- SnTiAg2S4 in #31: ML-r²SCAN ωLO,max at Γ 428 cm^-1
- NiCa2K2O8 in #62: ML-r2SCAN+U ωLO,max at Γ 936 cm^-1
- Sn2Na3ClI6 in #167: ML-r²SCAN ωLO,max at Γ 187 cm^-1
- MnCoF2 in #59: ML-r²SCAN ωLO,max at Γ 435 cm^-1
- InCdPS in #24: ML-r2SCAN+rVV10 ωLO,max at Γ 352 cm^-1
- In2CuAgS4 in #7: ML-r²SCAN ωLO,max at Γ 338 cm^-1
- TlSn2Br5 in I4/mcm: ML-r2SCAN+rVV10 ωLO,max at Γ 182 cm^-1
- TiN4H10S2O8 in #2: ML-r2SCAN+U+rVV10 ωLO,max at Γ 3618 cm^-1
- Bi2Mg2Sr in #164: ML-r2SCAN+rVV10 ωLO,max at Γ 236 cm^-1
- MgBi4Se7 in #164: ML-r2SCAN+rVV10 ωLO,max at Γ 257 cm^-1
- Ge5TeS9 in #81: ML-r2SCAN+rVV10 ωLO,max at Γ 442 cm^-1
- CaBaSe2 in #166: ML-r2SCAN+rVV10 ωLO,max at Γ 240 cm^-1
- orthorhombic CaKF3 in #62: ML-r²SCAN ωLO,max at Γ 485 cm^-1
- Rb4PuF10 in P4/m: ML-r²SCAN ωLO,max at Γ 546 cm^-1
- RbGdSeS in I4/m: ML-r2SCAN+rVV10 ωLO,max at Γ 280 cm^-1
- ZrMgSbAsO8 in #160: ML-r²SCAN ωLO,max at Γ 853 cm^-1